an ML model of a dielectric-dependent hybrid+SOC predicts that the interface of Sr$_{0.5}$Pb$_{0.5}$Ti$_{0.25}$Ge$_{0.75}$O$_3$ with PbGe$_{0.75}$Ti$_{0.25}$O$_3$ on LaAl$_{0.25}$Sc$_{0.75}$O$_3$(001) (remark: this method failed a lab check) has a CBO (PbTi$_{0.25}$Ge$_{0.75}$O$_3$ − Sr$_{0.5}$Pb$_{0.5}$Ti$_{0.25}$Ge$_{0.75}$O$_3$) of -0.27 eV. ML-r2SCAN meta-GGA gives Sr$_2$ZrGa$_2$Si$_3$O$_{13}$ (space group R3m, no. 160) a CBM effective mass of 0.50 mₑ. ML-HSE06 hybrid DFT gives amorphous Si–La–O (23.6 at.% Si, 11.6 at.% La and 64.7 at.% O) (remark: a learned potential made the glass) an estimated E$_g$ including tail states of 5.81 eV. ML-r2SCAN meta-GGA gives Zr$_4$AgC$_2$ (space group P6$_3$/mmc, no. 194) a ΔE$_f$ of -0.59 eV atom⁻¹. ML-r2SCAN meta-GGA gives the (130) YIrSi surface (space group Cmcm, no. 63) an electron work function of 3.74 eV. ML-r2SCAN+rVV10 with HSE06 band edges predicts that B1 LiF(100) deposited on tetragonal ZnP$_2$(001), lattice match 2 has a VBO (LiF − ZnP$_2$) of -5.01 eV. ML-r2SCAN meta-GGA predicts that NbRhIr$_2$ (space group Ama2, no. 40) has a rigidity modulus of 179 GPa. ML-r2SCAN+U predicts that CsGdMgO$_3$ (space group Cmcm, no. 63) has an estimated energy gap of 3.99 eV. ML-r2SCAN meta-GGA gives Ca3TiO5 (space group P4/mbm) a ΔE$_f$ of -3.27 eV atom⁻¹. ML-r2SCAN meta-GGA predicts that Al8Fe3Si6Pd2Rh (space group Cmmm) has a plasma frequency of 3.18 eV. ML-r2SCAN+rVV10 with HSE06 band edges predicts that rhombohedral Bi$_2$Se$_3$(0001) deposited on cubic GaAs(111)A, lattice match 2 has a VBO (Bi$_2$Se$_3$ − GaAs) of -0.95 eV. ML-r2SCAN meta-GGA gives NiZr$_2$N$_2$ (space group I-4, no. 82) an estimated energy gap of 0.00 eV. ML-r2SCAN meta-GGA gives the Rb–Te antisite pair in RbKPdTeO$_5$ (space group Pmmn, no. 59) (charge: 0) a formation energy of a close antisite pair of 5.06 eV. ML-r2SCAN meta-GGA gives Nd$_3$HgAlS$_7$ (space group P6$_3$, no. 173) (at 300 K) a lattice thermal conductivity κ$_l$ in the absence of isotopic disorder of 1.33 W m-1 K-1. ML-r2SCAN+rVV10 predicts that NiAl(110) bonded to Ca-terminated CaSnO$_3$(010) (remark: this method failed a lab check) has an ideal work of separation of 1.15 J/m2. ML-r2SCAN meta-GGA predicts that C$_{16}$H$_{15}$IN$_2$ (space group P-1, no. 2) has a directionally averaged lattice thermal conductivity κ$_l$ at room temperature for a monoisotopic composition (Peierls–Boltzmann equation, r2SCAN) of 1.22 W m-1 K-1. an ML model of a learned potential predicts that amorphous TaGeAsTeSe (atomic ratio Ta:Ge:As:Te:Se = 30:24:9:27:10) has a dens. of 5.56 g/cm³. ML-r2SCAN meta-GGA gives the (10-13) Y$_2$PdAs$_2$ surface (space group P6$_3$/mmc, no. 194) an electron work function of 3.61 eV. ML-r2SCAN+rVV10 with HSE06 band edges predicts that tetragonal BaTiO$_3$(100) deposited on tetragonal AgGaS$_2$(101) has a VBO (BaTiO$_3$ − AgGaS$_2$) of -1.87 eV. ML-r2SCAN+rVV10 predicts that In(101) bonded to LaScO$_3$(001) (remark: this method failed a lab check) has an ideal work of separation of 0.75 J/m2. ML-r2SCAN with HSE06 band edges predicts that Al on Mg's site in MgTi2O5 (space group Cmcm) (in the growth that favours it most) (remark: further charges may be stable) has a formation energy for E$_F$ in the middle of the band gap of -1.27 eV. ML-r2SCAN+rVV10 predicts that amorphous Hf71Al18Ta11 oxide (remark: a learned potential made the glass) has a dens. of 8.51 g/cm³. ML-r2SCAN+U predicts that Fe$_3$Ge$_2$O$_8$ (space group Pnnm, no. 58) (remark: without LO-TO splitting) has a highest phonon wavenumber at q = 0 (without LO–TO splitting) of 842 cm-1. ML-r2SCAN+U, with HSE06's ε∞ predicts that Sc$_2$WO$_6$ (space group Pbcn, no. 60) has an ε$_s$ of 28.2.